Machine-learning estimates, not calculations

Compound; Symmetry; Case; Method; Remark; Result
ZrO2; -; Hf atom at an interstitial site [0], monoclinic; surrogate HSE06; -; activation energy for migration 2.58 eV
bulk 2H-WS2; -; complex of scandium replacing a tungsten atom and the tungsten vacancy; ML-HSE06; shallow levels aren't counted; -1/-2 thermodynamic level below the CBM 0.88 eV
4H-SiC; -; nearest-neighbor pair of a nitrogen atom at an interstitial site and magnesium substituting for silicon; ML-estimated HSE06; -; binding energy evaluated at mid-gap 1.4 eV
silicon; -; Co interstitial next to Te substituting for Si; surrogate HSE06; shallow levels aren't counted; ε(+1/0) − E_V 1.1 eV
BeO; -; interstitially diffusing Ga in charge state -1, wurtzite; ML-predicted HSE06; -; hopping barrier for long-range diffusion 0.95 eV
h-BN; P63/mmc; Mg atom occupying a B site beside a C atom occupying a N site; ML-HSE06; shallow levels aren't counted; +2/+1 thermodynamic level (from VBM) 0.45 eV
fluorite CeO2; -; complex of an empty Ce lattice site and a single Be atom replacing Ce at nearest-neighbour separation; ML-estimated HSE06; shallow levels aren't counted; ε(0/-1) referenced to the valence band edge 1.31 eV
zircon (ZrSiO4); -; Ga on Zr's site next to Te on O's site; ML-predicted HSE06; -; binding energy of the -3 complex 1.36 eV
β-Si3N4; -; Mg on Si's site next to P on N's site; ML-estimated HSE06; -; binding energy, neutral complex from neutral partners 2.85 eV
α-Al2O3; -; complex of W occupying one Al site and the P-on-O substitution at nearest-neighbour separation; ML-HSE06; -; binding energy (positive if they attract) (P_O(+1) + W_Al(+3) → P_O–W_Al(+4)) -0.29 eV
zinc-blende InP; F-43m; nearest-neighbor pair of a Se_P substitution and Mn on the In site; ML-HSE06; -; E_B (neutral) 1.46 eV
MgO; Fm-3m; vacancy-assisted Br on O sites (with V_O) in the +3 charge state, rock-salt; estimated HSE06; -; rate-limiting migration barrier 2.58 eV
SiGe, ordered as zinc blende (the real alloy is random); -; interstitial C next to interstitial O; ML-estimated HSE06; -; complex binding energy for total charge -1 0.91 eV
zinc-blende ZnSe; -; interstitial Au atoms, q = -1; ML-predicted r2SCAN; -; energy barrier for diffusion (excluding formation) 0.78 eV
wurtzite ZnO; P63mc; barium on the zinc site next to substitutional sodium on the zinc sublattice; estimated HSE06; -; binding energy with the Fermi level at the valence band's top 0.35 eV
AlAs; F-43m; interstitial Zr diffusion, zinc-blende, charge +2; ML-predicted HSE06; -; migration barrier 1.88 eV
HfZrO4; Pc; B substituting for Zr next to substitutional Ga on the Hf sublattice, an ordered alloy; surrogate HSE06; shallow levels aren't counted; transition level above valence band (0/-2) 1.4 eV
HfO2; Pca21; Y migration by the vacancy mechanism, polar orthorhombic, on Hf's site, paired with a vacancy of Hf, charge -5; ML-estimated r2SCAN; -; energy barrier for diffusion (excluding formation) 2.91 eV
Y3Al5O12; Ia-3d; -2 state of S atom at an interstitial site, garnet; ML-estimated r2SCAN; -; activation energy for migration 1.14 eV
wurtzite AlN; P63mc; interstitial C next to interstitial Cl; estimated HSE06; shallow levels aren't counted; 0/-1 thermodynamic level below the CBM 2.36 eV
Cu2O; -; interstitially diffusing N in charge state -1, cuprite; ML-HSE06; -; diffusion barrier 1.18 eV
β-Ga2O3; -; Fe-on-Ga substitution paired with substitutional Ta on the Ga site at nearest-neighbour distance; ML-predicted HSE06; shallow levels aren't counted; +2/+1 ionization level above the VBM 2.85 eV
2H-WSe2; -; nearest-neighbor pair of a H interstitial and Sr substituting for W; surrogate HSE06; -; binding energy (positive if they attract) (Fermi level at the conduction band's bottom) 1.29 eV
CdTe; F-43m; Hf interstitial with charge +4, zinc-blende; surrogate HSE06; -; hopping barrier for long-range diffusion 1.45 eV